We used a machine-learned model to estimate what the named method would give for every value below; these are not calculations or measurements. Some random noise has been added.

Result for P occupying one Ge site at the interface of PtSi (MnP type) on Ge(110) (remark: an idealized interface), ML-estimated DFT-r2SCAN level, interfacial segregation energy: about -1.4 eV.
Result for an interface between amorphous Al₀.₆Nd₀.₄O₁.₅ and Si(001) containing interstitial Cl (remark: an idealized interface; a learned potential made the glass), ML-estimated DFT-r2SCAN level, energy of segregation (dopant at the optimal interface site minus dopant in the semiconductor): about -2.6 eV.
The predicted binding energy for neutral pair from neutral constituents (energy cost of separating the pair) for Ag on Si's site next to interstitial F in diamond cubic Si (Fd-3m), using ML-estimated DFT-HSE06, is 1.8 eV.
For reference, the ML-estimated DFT-r2SCAN segregation energy (minimum dopant energy over interface sites minus its energy within the semiconductor) for the LaGe/SiGe(001) heterointerface hosting the W_i defect (remark: an idealized interface) is -2.32 eV.
The ML-estimated r²SCAN+rVV10 value of the work of separation (relaxed separated slabs minus the joined interface, per unit area, with the impurity on its preferred side) for NiAl(110) on MoB(110) with 0.83 ML of O where the two meet (remark: this method has passed no lab check, and failed one on pairs that react) is about 0.83 J m⁻².
We report the ML-estimated DFT-HSE06 association energy for neutral defects (energy released on pairing) for Zn on Si's site next to interstitial Ni in zinc-blende SiGe (F-43m, an ordered alloy) as 1.7 eV.
If you need the E_b (energy cost of separating the pair) for neutral defects for the complex formed by Si-site Ga and Si-site Sn in β-silicon nitride (P6₃/m, hexagonal), ML-estimated DFT-HSE06 gives about 0.8 eV.
For a vacancy of B next to Fe on B's site in BN (F-43m), ML-estimated DFT-HSE06 gives the binding energy (positive if they attract) (between neutral defects) as 2.4 eV.
Applied to a vacancy whose nearest neighbours include one Ga and two Sn in Ge (germanium) (remark: all defects neutral), ML-estimated DFT-HSE06 gives the cumulative binding energy as 1.70 eV.
In this work, the work of separation for V(110) on K-terminated KMgF₃(001) with an amount of F equivalent to 0.25 ML where the two meet (remark: not checked against measurements) at the ML-estimated DFT-r2SCAN level is 0.18 J m⁻².
The energy of segregation (dopant at the optimal interface site minus dopant in the semiconductor) that ML-estimated DFT-r2SCAN assigns to substitutional N at the interface that Si(001) forms with MgIn (remark: an idealized interface) is -2.92 eV.
ML-estimated DFT-HSE06 | the Sr_{Ge}–V_{Si} pair in zinc-blende SiGe (ordered alloy phase) | binding energy (positive if they attract) (between neutral defects) | about 3.29 eV
ML-estimated DFT-HSE06 predicts the stepwise interstitial binding energy for the Mo interstitial attached to a vacancy decorated with one Bi on adjacent substitutional sites in diamond cubic Si (Fd-3m) (remark: all defects neutral) to be 2.74 eV.
Within ML-estimated DFT-HSE06, the binding energy of the complex for neutral defects (positive = bound) for a Sᵢ-Crᵢ pair in Si-I comes to 0.74 eV.
The ML-estimated DFT-r2SCAN data give the relaxed interfacial work of separation for an interface holding 0.85 ML of S between Ir(111) and corundum-type In₂O₃(0001) (remark: not checked against measurements) as about 0.4 J m⁻².
ML-estimated DFT-r2SCAN predicts the bulk-to-interface segregation energy for Ga on a host lattice site placed at the Rh (fcc)-on-Si(111) interface (remark: an idealized interface) to be -0.6 eV.
What does ML-estimated DFT-r2SCAN give for the segregation energy (final minus initial energy as the dopant leaves the semiconductor interior for the best interface site) of a single Mn interstitial at the buried interface of TaMoN-covered Ge(001) (remark: an idealized interface)? about -3.3 eV.
This section concerns interstitial Hf placed at the Cd (hcp)-on-SiGe(110) interface (remark: an idealized interface), whose interface segregation energy in ML-estimated DFT-r2SCAN is -2.1 eV.
